Q: What does ML-r²SCAN with HSE06 band edges give for the V_Pd defect in Bi2MgPdO6 [P2_1/c, no. 14] (growth conditions most conducive to defect formation) (remark: further charges may be stable)?
A: The defect formation enthalpy with the Fermi energy at midgap is 2.86 eV.

Task: estimate the ML-DFT-r2SCAN result for Rb3Y(NbO4)2 [P-3m1, no. 164].
Answer: hole eff. mass 5.0 mₑ

Q: What does ML-r²SCAN+rVV10 give for CdZrO3 [R-3, no. 148]?
A: The r2SCAN-BTE orientationally averaged lattice thermal conductivity at room temperature in the isotopically pure limit is 6.8 W m⁻¹ K⁻¹.

Task: estimate the ML-DFT-r2SCAN result for BaCaCd2PdRh [P-4m2, no. 115].
Answer: ħω_p 3.41 eV

Task: estimate the ML-DFT-r2SCAN result for V7Sb4Te8Pd43 [P4mm, no. 99].
Answer: shear modulus 41.0 GPa

Q: What does ML-r²SCAN+rVV10 give for the Pt(111)/single-layer BiOI contact?
A: The energy per unit area to separate the interface into unrelaxed slabs is 0.61 J m-2.

Task: estimate the ML-DFT-r2SCAN result for the (0001) surface of Re2ScN [P-6m2].
Answer: γ_surf 2.36 J m-2

Q: What does ML-r²SCAN+rVV10 give for ordered BaI1.5Br0.5 [C2/m, no. 12] (remark: without LO-TO splitting)?
A: The highest optical phonon frequency at Γ is 125 cm^-1.

Q: What does ML-r²SCAN+rVV10 with HSE06 band edges give for orthorhombic RuAl2(001)/orthorhombic Pb2OClF(010)?
A: The valence band offset (RuAl2 relative to Pb2OClF) is 2.92 eV.

Q: What does ML-DFT-r2SCAN give for Ca3Y3Au4 [Amm2, no. 38]?
A: The bulk elastic modulus is 58 GPa.

Q: What does ML-r²SCAN+rVV10 give for the rhombohedral MoS2(0001)/cubic BeSe(110) interface (remark: this method failed a lab check)?
A: The separation work is 0.23 J m-2.

Task: estimate the ML-DFT-r2SCAN result for Mo on top of AlSb(110).
Answer: interface energy E_int 1.18 J m-2

Task: estimate the ML-r²SCAN+rVV10 result for amorphous Si74P17Ge9 oxide (remark: a learned potential made the glass).
Answer: Young modulus 61 GPa

Q: What does ML-r²SCAN with hybrid band edges give for a-Mg0.6Ta0.4O1.6 in contact with single-layer MoS2 (remark: a learned potential made the glass; this method failed a lab check)?
A: The conduction band offset (Mg0.6Ta0.4O1.6 relative to MoS2) is 2.50 eV.

Task: estimate the ML-DFT-HSE06 result for Nd3CuGaSe7 [P6_3, no. 173] (remark: 4f levels left out).
Answer: estimated E_gap 0.00 eV

Q: What does ML-DFT-r2SCAN give for amorphous SiO2/HfO2 with a mixed-oxide dipole layer (75% Mo, 25% Pa) (remark: a learned potential made the glass; this method failed a lab check; the HfO2 is largely crystalline)?
A: The Vth change is -0.256 V.

Q: What does ML-DFT-HSE06 give for LaPd2ZnIn [P4/nmm]?
A: The estimated E_gap is 0.00 eV.

Task: estimate the ML-DFT-r2SCAN result for K2UO2Br4 [C2/m, no. 12] (for T = 300 K).
Answer: lattice contribution to thermal conductivity in the isotopically pure limit 0.44 W m⁻¹ K⁻¹

Q: What does ML-DFT-r2SCAN give for amorphous 71SiO2-24GeO2-5MgO (mol%) (remark: a learned potential made the glass)?
A: The static relative permittivity εr is 4.50.

Q: What does ML-r²SCAN+D3 give for amorphous Si18Ge25Se57 (remark: a learned potential made the glass)?
A: The estimated Eg (without band tails) is 1.82 eV.

Task: estimate the ML-DFT-HSE06 result for Pr2SiP [Cmcm, no. 63] (remark: 4f levels left out).
Answer: estimated E_gap 0.00 eV

Q: What does ML-r²SCAN+rVV10 with HSE06 band edges give for Sc(0001) on MgSiN2(100) (β-NaFeO2 structure)?
A: The Schottky barrier height for electrons is 2.38 eV.

Task: estimate the ML-RPBE result for a Ba4ScO(110) slab [Cmcm, no. 63].
Answer: E_ads(H) from RPBE -0.59 eV

Q: What does ML-r²SCAN with HSE06 band edges give for CoGa3 on top of H-terminated diamond(001) (remark: this method failed a lab check)?
A: The Schottky barrier height for electrons is 4.91 eV.